# ML estimates for materials that may not exist (not first-principles results)

With ML-DFT (r2SCAN), we obtain for a (101̄)-oriented CaTiSeO₆ surface (No. 14) an E_vac − E_VBM of 7.37 eV.
With ML-r2SCAN+rVV10, we obtain for the (10-1) surface of GeTi2O6 (C2/m) an E_vac − E_VBM of 7.70 eV.
With ML-r2SCAN+rVV10, we obtain for a (010)-oriented TiOCl₂ surface (No. 44) an E_vac − E_VBM of 8.06 eV.
Calculations on a (110)-oriented CsSbSe₂ surface (No. 218) with ML-DFT (r2SCAN) yield an E_vac − E_VBM of 4.39 eV.
With ML-DFT (r2SCAN), we obtain for a (102)-oriented Ba₂As₇I surface (No. 11) an E_vac − E_VBM of 4.45 eV.
With ML-DFT (r2SCAN), we obtain for a (0001)-oriented Zn₄Sb₂O₉ surface (No. 165) an E_vac − E_VBM of 6.60 eV.
Calculations on a (101)-oriented GeO₂ surface (No. 142) with ML-DFT (r2SCAN) yield an E_vac − E_VBM of 8.22 eV.
With ML-DFT (r2SCAN), we obtain for a (110)-oriented La₂Ce₂Se₇ surface (No. 227) an E_vac − E_VBM of 5.16 eV.
With ML-DFT (r2SCAN), we obtain for a (0001)-oriented Mg₂Fe₂Tc₂O₉ surface (No. 165) an E_vac − E_VBM of 4.49 eV.
With ML-DFT (r2SCAN), we obtain for a (111)-oriented Ni₂Sc₂O₇ surface (No. 227) an E_vac − E_VBM of 6.33 eV.
With ML-DFT (r2SCAN), we obtain for a (120)-oriented SiB₄O₈ surface (No. 31) an E_vac − E_VBM of 8.08 eV.
Calculations on the (010) surface of Ag3SbSe2Te2 (Pmn21) with ML-r2SCAN+rVV10 yield an E_vac − E_VBM of 5.23 eV.
Calculations on the (100) surface of Cs3Rb2C5O10 (P1) with ML-DFT (r2SCAN) yield an E_vac − E_VBM of 4.55 eV.
Calculations on a (100)-oriented Ba₂Y₂O₅ surface (No. 14) with ML-DFT (r2SCAN) yield an E_vac − E_VBM of 4.25 eV.
With ML-DFT (r2SCAN), we obtain for a (010)-oriented PbTi₂O₅ surface (No. 55) an E_vac − E_VBM of 6.03 eV.
With ML-r2SCAN+rVV10, we obtain for a (105)-oriented SrSb₂Ta₂O₉ surface (No. 139) an E_vac − E_VBM of 6.33 eV.
With ML-DFT (r2SCAN), we obtain for the (01-11) surface of CsLi3S2 (P-3m1) an E_vac − E_VBM of 3.83 eV.
Calculations on a (101)-oriented K₄ZnBi₂ surface (No. 20) with ML-DFT (r2SCAN) yield an E_vac − E_VBM of 2.69 eV.
Calculations on a (101)-oriented K₂Ga₂TeS surface (No. 62) with ML-DFT (r2SCAN) yield an E_vac − E_VBM of 3.37 eV.
Calculations on a (101)-oriented Cd₂GeSe₄ surface (No. 111) with ML-r2SCAN+rVV10 yield an E_vac − E_VBM of 5.90 eV.
Calculations on a (101̄0)-oriented Mg₂CdF₆ surface (No. 162) with ML-DFT (r2SCAN) yield an E_vac − E_VBM of 8.72 eV.
With ML-DFT (r2SCAN), we obtain for a (0001)-oriented RbHf₂N₃ surface (No. 164) an E_vac − E_VBM of 1.21 eV.
With ML-DFT (r2SCAN), we obtain for a (101̄1)-oriented HgVO₃ surface (No. 162) an E_vac − E_VBM of 7.32 eV.
Calculations on a (0001)-oriented MgPdTeO₆ surface (No. 163) with ML-DFT (r2SCAN) yield an E_vac − E_VBM of 8.19 eV.
With ML-DFT (r2SCAN), we obtain for the (11-20) surface of MgInAsTe (R3m) an E_vac − E_VBM of 5.42 eV.
With ML-DFT (r2SCAN), we obtain for a (103̄)-oriented SrScBS₄ surface (No. 11) an E_vac − E_VBM of 5.52 eV.
With ML-r2SCAN+rVV10, we obtain for a (0001)-oriented CaPdS₃ surface (No. 148) an E_vac − E_VBM of 6.29 eV.
Calculations on the (201) surface of Ca2ZnSbN (Pna21) with ML-r2SCAN+rVV10 yield an E_vac − E_VBM of 3.56 eV.
With ML-r2SCAN+U, we obtain for a (001)-oriented Cs₃Cu₅O₄ surface (No. 12) an E_vac − E_VBM of 2.58 eV.
With ML-DFT (r2SCAN), we obtain for a (011̄2)-oriented Rb₂CaS₂ surface (No. 164) an E_vac − E_VBM of 3.52 eV.
Calculations on the (10-14) surface of NaHoSe2 (R-3m) with ML-DFT (r2SCAN) (remark: 4f levels left out) yield an E_vac − E_VBM of 5.26 eV.
Calculations on the (101) surface of CaMnO2Cl (C2/m) with ML-r2SCAN+U yield an E_vac − E_VBM of 5.44 eV.